# Approximate values from a learned model for known or invented materials

[ML-r²SCAN] orthorhombic Bi4CaO9 (Cmc21, No. 36): high-frequency dielectric constant ε∞ (r2SCAN) = 6.07
[ML-r²SCAN] Mo8P5 (Pm), (110) surface: surface energy σ = 1.89 J m-2
[an ML model of a learned potential] Ge51Te49 glass (at.%): mass density (ρ) = 5.35 g/cc
[ML-r²SCAN+rVV10] C17H14AuClN2 (P-1) (remark: without LO-TO splitting): highest Γ-point phonon frequency = 3135 cm⁻¹
[ML-r²SCAN] orthorhombic Gd2Ca2O5 (Pbam, No. 55), neutral vacant oxygen site (VO), O-rich: E_f = 6.59 eV
[ML-HSE] triclinic Al7YNd8O24 (P-1, No. 2) (remark: 4f levels left out): estimated E_gap = 6.19 eV
[ML-HSE06 with spin–orbit coupling] aluminum arsenide/AlxGa1−xSb (x = 0.5) heterojunction, (001) orientation, at the in-plane lattice constant of GaAs (remark: this method failed a lab check): barrier height for electrons going from the first layer to the second layer = -0.03 eV
[an ML model of the study of adsorption in HSE06 (starting from r²SCAN's structures)] orthorhombic Cu11Ba3 (1 2 3) surface (Immm, No. 71): hybrid-DFT (HSE06) adsorption energy for *O = -0.98 eV
[ML-r²SCAN+rVV10] Cs2Mg11Bi2Sb4As2 (P4/mmm), neutral Cs vacancy, Cs-rich: E_f = 2.35 eV
[ML-r²SCAN+rVV10] film of magnesium (0001) [P63/mmc] on magnesium fluoride (110) [P42/mnm] (remark: this method failed a lab check): W_sep = 0.48 J m-2
[ML-r²SCAN] YLu2In2PO10 (Pca21) (remark: without LO-TO splitting): highest Γ-point phonon frequency = 946 cm⁻¹
[ML-r²SCAN+rVV10] B2O3–In2O3 glass (57 mol% B2O3, 43 mol% In2O3) (remark: a learned potential made the glass): ΔE_form = -2.23 eV per atom
[ML-r²SCAN] V3Si on 4H-SiC(000-1): energy per unit interface area = 1.97 J m-2
[an ML model of a dielectric-dependent hybrid with spin–orbit coupling] Sr0.5Ca0.5Zr0.75Ti0.25O3/BaxSr1−xTiO3 (x = 0.5) heterojunction, (001) orientation, at the in-plane lattice constant of PbSnO3 (remark: this method failed a lab check): barrier height for holes going from the first layer to the second layer = -0.73 eV
[ML-r²SCAN] monoclinic Al2Na4O5 (C2/c, No. 15), at 300 K: isotopically pure κph = 3.9 W m-1 K-1
[an ML model of a dielectric-dependent hybrid with spin–orbit coupling] β-(AlxGa1−x)2O3 (x = 0.625)/β-Al0.25In0.25Ga1.5O3 heterojunction, (001) orientation, at the in-plane lattice constant of β-Ga2O3 (remark: this method failed a lab check): barrier height for electrons going from the first layer to the second layer = -1.09 eV
[ML-r²SCAN+rVV10] lead (111)–1L-arsenene interface: unrelaxed work of separation W_sep = 0.41 J m-2
[ML-r²SCAN] triclinic Nb5PO15 (1 0 0) surface (P-1, No. 2): ionization potential = 7.76 eV
[ML-r²SCAN with hybrid band edges] amorphous La0.8Al0.2O1.5 on monolayer WSe2 (remark: a learned potential made the glass; this method failed a lab check): conduction band discontinuity (insulator minus the semiconductor) = 3.03 eV
[ML-r²SCAN] hexagonal Al5Mo (P6322, No. 182): bulk resistivity at room temperature = 11.1 μΩ cm
[ML-r²SCAN] orthorhombic Sn5AgEu4 (1 0 0) surface (Cmcm, No. 63): surface energy σ = 0.78 J m-2
[ML-r²SCAN] tetragonal Al4NiCe2Ge2 (I4/mmm, No. 139): plasma energy ħω_p = 2.33 eV
[ML-r²SCAN+rVV10] Si0.81Mg0.19O0.22N1.06 glass (remark: a learned potential made the glass): modulus of elasticity in tension = 210 GPa
[ML-r²SCAN+rVV10] orthorhombic ZnY5Se4 (Immm, No. 71): estimated E_gap = 0.00 eV